ML-HSE06 predicts that silicon tantalum aluminum oxynitride glass (Si₀.₅₈Ta₀.₃₃Al₀.₀₉O₁.₆₂₂N₀.₃₃₂) (remark: a learned potential made the glass) has an estimated energy gap including band tails of 3.75 eV.